Approximate values: calculated results with some random noise added.

The E_bind (positive if bound) for neutral pair from neutral constituents for Ge on Si's site next to S on C's site in 4H-SiC (P63mc), according to approximate HSE06, is 0.14 eV.
Note on As for Si in plane 4 (site 3, with 2 Ge and 2 Si as neighbours) at a contact of amorphous Ti0.50(Si,Ge)0.50 on Si0.5Ge0.5, wide sample 3: dopant segregation energy referenced to the bulk with approximate r²SCAN (VASP, relaxed) is -0.79 eV.
The approximate HSE06 result for the (2-/3-) triple acceptor level below the conduction band of the Mg_Si-B_Si associate in 4H-silicon carbide (P63mc, no. 186) (remark: B_Si–Mg_Si can rearrange into a lower defect) is about 1.00 eV.
Applied to the N_O-N_O associate in monoclinic gallium oxide, approximate HSE06 gives the metastable (2+/1+) double donor level above the valence band as 2.74 eV.
In the approximate PBE0 description of the Y_Hf-Ta_Hf associate in ordered Hf0.5Zr0.5O2 (Pc, no. 7, chemically ordered alloy) (remark: some electrons of Ta_Hf–Y_Hf(-4) may be the host's own), the (1-/4-) transition level above the valence band is 5.91 eV.
Method: approximate HSE06; property: impurity energy at the interface relative to the Si interior; structure: the Ge/Si(111) heterojunction with P on an interfacial Ge or Si site (1.95×10¹⁴ atoms/cm²); value: 0.06 eV.
The value we adopt for the approximate HSE06 partition energy ΔE_part (in Ge relative to in Si) of the Ge/Si(001) heterojunction with In on an interfacial Ge or Si site (1.69×10¹⁴ atoms/cm²) is -0.70 eV.
Using approximate HSE06, we find that the E_bind (positive if bound) for neutral pair from neutral constituents for Zn on Si's site next to interstitial H in diamond cubic Si (Fd-3m) is about 2.1 eV.
Here the E_bind (positive if bound) for neutral pair from neutral constituents for the B_C-As_C associate in diamond (carbon) is given by approximate HSE06 as about 5.70 eV.
